a Pt(111) coating on Al-terminated Nb2AlC(0001) was studied in ML-r2SCAN+rVV10 (remark: this method failed a lab check), where its interfacial work of separation equals 4.99 J m⁻².

Within ML-r2SCAN with HSE06 band edges, Zr_Lu in Lu2O3 (Ia-3) (in the growth regime where the defect forms most readily) (remark: further charges may be stable) is found to have a formation energy ΔEf with the Fermi level at the center of the bandgap of -1.53 eV.

amorphous (Zr0.48Ge0.31Si0.21)O2 was studied in ML-r2SCAN+rVV10 (remark: a learned potential made the glass), where its energy of formation ΔEf equals -2.88 eV atom⁻¹.

Within ML-r²SCAN, La3SbSe2 (Immm) is found to have an estimated VBM–CBM gap of 0.00 eV.

Ga migration by the interstitial mechanism in GaSeS (Cc) (charge: 3, path: the easiest) was studied in ML-HSE06 on a learned potential's paths, where its diffusion barrier equals 0.56 eV.

Within ML-evGW0, Ca10Sn2PtSeO6 (P-3m1) is found to have an estimated VBM–CBM gap of 0.94 eV.

a NaMg2GaTe4(102) slab (Pnma) was studied in ML-r2SCAN+rVV10, where its surface energy per unit area equals 0.39 J m⁻².

Within ML-r²SCAN, CaSn2 (Fd-3m) is found to have an enthalpy of formation of -0.41 eV atom⁻¹.

Within ML-HSE, Al2SnS4 (P4/n) is found to have an ε_inf of 6.18.

P2_12_12_1 ZnO2H2(001) grown on R-3m RbDyS2(10-11) was studied in ML-r2SCAN+rVV10 (remark: this method failed a lab check), where its interfacial work of separation equals 0.86 J m⁻².

Within ML-r²SCAN, CsK14RbBr4 (P31m) is found to have an enthalpy of formation of -0.74 eV atom⁻¹.

Within ML-r2SCAN+rVV10, La28As7Ir7Pt2Se15 (P4mm) is found to have an estimated VBM–CBM gap of 0.00 eV.

Ta4FeRu2 (I4/mmm) was studied in ML-r²SCAN, where its plasma energy ħω_p equals 3.86 eV.

a BaP2(20-1) slab (P2_1/m) was studied in ML-r2SCAN+rVV10, where its ionization energy equals 2.79 eV.

Within ML-HSE06 + spin-orbit coupling, the GaSb0.4375As0.5625/Zn0.8125Mg0.1875S0.25Te0.75 heterojunction on a (001) GaAs substrate (remark: this method failed a lab check) is found to have a VBO (first layer relative to the second layer) of 0.65 eV.

Ca2Ga4InAl3 (P-4m2) was studied in ML-r²SCAN, where its plasma energy ħω_p equals 4.49 eV.